Predictions of a model fitted to DFT

| Compound | Symmetry | Case | Method | Remark | Result |
|---|---|---|---|---|---|
| Ti$_{15}$Ni$_{12}$Sn$_{2}$Sb$_{3}$ | P4/mmm | - | ML-hybrid DFT (HSE06) | - | predicted band gap E$_{g}$ 0.00 eV |
| amorphous Te$_{57}$Si$_{18}$Se$_{18}$Ga$_{7}$ | - | - | ML-r²SCAN+rVV10 | a learned potential made the glass | density (d) 4.66 g/cc |
| Cd$_{2}$Nb$_{2}$O$_{7}$ | Ima2 | - | ML-DFT (r2SCAN) | - | rigidity modulus 63 GPa |
| Im-3m Nb(110) on R-3c FeBO3(0001) | - | - | ML-r²SCAN+rVV10 with HSE06 band edges | this method failed a lab check | Schottky barrier Φ$_{n}$ 0.97 eV |
| GaAs$_{0.25}$P$_{0.75}$/Ge heterojunction, (001) orientation, at the in-plane lattice constant of Al$_{0.375}$Ga$_{0.625}$As | - | - | ML-HSE06+SOC | this method failed a lab check | conduction band offset ΔE$_{c}$ (positive if lower in GaAs$_{0.25}$P$_{0.75}$) -0.10 eV |
| (110)-oriented Zn$_{2}$As$_{2}$O$_{7}$ surface | C2/m | - | ML-DFT (r2SCAN) | - | E$_{vac}$ − E$_{VBM}$ 7.92 eV |
| Y$_{2}$Al$_{3}$Si$_{2}$ | C2/m | - | ML-DFT (r2SCAN) | - | intrinsic resistivity at 300 K 15.3 uOhm cm |
| Sr$_{3}$Te$_{2}$Se | Immm | - | ML-r²SCAN+rVV10 | - | effective hole mass 0.63 m0 |
| InP covered by La$_{0.6}$Lu$_{0.4}$O$_{1.5}$ | - | - | ML-r²SCAN with hybrid band edges | a learned potential made the glass; this method failed a lab check | conduction band discontinuity (La$_{0.6}$Lu$_{0.4}$O$_{1.5}$ minus InP) 2.48 eV |
| GaAs/Al0.75Ga0.25As0.75Sb0.25 on InP(001) | - | - | ML-HSE06+SOC | this method failed a lab check | conduction band offset ΔE$_{c}$ (positive if lower in GaAs) 0.58 eV |
| MgAu$_{5}$In$_{2}$ | I4/mmm | - | ML-DFT (r2SCAN) | - | incompressibility 103 GPa |
| I222 Ag2BaSnSe4(001) on Pmn21 Cu2MgSiS4(010) | - | - | ML-r²SCAN+rVV10 with HSE06 band edges | - | valence band offset ΔE$_{v}$ (positive if lower in Cu$_{2}$MgSiS$_{4}$) 1.05 eV |
| amorphous Se$_{64}$Sn$_{20}$Ge$_{16}$ | - | - | ML-DFT (r2SCAN) | a learned potential made the glass | DC dielectric constant 15.7 |
| (102)-oriented W$_{3}$NiSi$_{3}$ surface | Cmcm | - | an ML model of the study of adsorption in HSE06 (starting from r²SCAN+rVV10's structures) | - | S adsorption energy (HSE06) -2.26 eV |
| Tl(0001)/Ti-terminated 211 MAX-structured Ti$_{2}$SnC(0001) | - | - | ML-r²SCAN+rVV10 | this method failed a lab check | work of separation (WoS) 2.46 J m⁻² |
| amorphous Si$_{0.88}$La$_{0.12}$O$_{0.61}$N$_{0.88}$ | - | - | ML-r²SCAN+rVV10 | a learned potential made the glass | density (d) 3.39 g/cc |
| (01$\bar{1}$2)-oriented ordered Ga$_{0.5}$Al$_{0.5}$O surface | R$\bar{3}$m | - | an ML model of the study of adsorption in HSE06+D4 (starting from r²SCAN's structures) | - | adsorption energy E$_{ads}$ of OH calculated using HSE06 with the D4 dispersion correction -0.04 eV |
| fcc Pt | - | dilute Ga impurity | ML-DFT (r2SCAN) | - | solution energy relative to the elemental solute -1.84 eV |
| HfZr3Bi2 | Cmmm | (010) surface | ML-DFT (r2SCAN) | - | WF 3.64 eV |
| (100)-oriented NdCrP$_{2}$ surface | P4/nmm | - | ML-DFT (r2SCAN) | - | surface energy 1.24 J m⁻² |
| (311)-oriented TlTe surface | Fm$\bar{3}$m | - | ML-r²SCAN+rVV10 | - | surface energy 0.38 J m⁻² |
| crystalline TiAlN$_{2}$/HfO$_{2}$ stack | - | - | ML-DFT (r2SCAN) | a learned potential made the glass; this method failed a lab check | effective metal work function 3.50 eV |
| AgSiP$_{3}$ | Pnma | S$_{\mathrm{P}}$ | ML-hybrid DFT (HSE06) | further charges may be stable | (+1/0) thermodynamic transition level above the valence band edge 0.73 eV |
| rhombohedral Sb$_{2}$Te$_{3}$(0001)/TiO$_{2}$(110) (P4$_{2}$/mnm) heterojunction | - | - | ML-r²SCAN+rVV10 with HSE06 band edges | - | valence band offset ΔE$_{v}$ (positive if lower in TiO$_{2}$) 2.84 eV |
| AlWO$_{4}$ | C2/c | single W ↔ Al site swap, charge: 0 | ML-DFT (r2SCAN) | - | ΔE for site exchange of a nearby atom pair 1.61 eV |
| amorphous Ge$_{54}$S$_{27}$Sb$_{14}$Se$_{5}$ | - | - | ML-r²SCAN+D3 | a learned potential made the glass | energy of formation -0.06 eV per atom |
| CaRh2MgS5 | P2 | (50-1) surface | ML-r²SCAN+rVV10 | - | E$_{vac}$ − E$_{VBM}$ 5.06 eV |
| Cs$_{10}$Si$_{4}$Se$_{3}$ | P$\bar{4}$2m | - | ML-r²SCAN+rVV10 | - | E$_{form}$ -0.72 eV per atom |
| FeIrO4 | P21/c | neutral O vacancy, O-rich | ML-DFT (r2SCAN) | - | E$_{f}$ 2.72 eV |
| Ni(SO$_{2}$)$_{2}$(SbF$_{6}$)$_{2}$ | Pc | - | ML-r²SCAN+U and HSE06 | - | static relative permittivity 4.53 |
| GaN covered by Zn$_{0.9}$Sc$_{0.1}$O$_{1.05}$ | - | - | ML-r²SCAN with hybrid band edges | a learned potential made the glass; this method failed a lab check | conduction band discontinuity (Zn$_{0.9}$Sc$_{0.1}$O$_{1.05}$ minus GaN) -0.50 eV |
| Al$_{0.625}$Ga$_{0.375}$As/Sn heterojunction, (001) orientation, at the in-plane lattice constant of GaAs | - | - | ML-HSE06+SOC | this method failed a lab check | conduction band offset ΔE$_{c}$ (positive if lower in Al$_{0.625}$Ga$_{0.375}$As) -0.29 eV |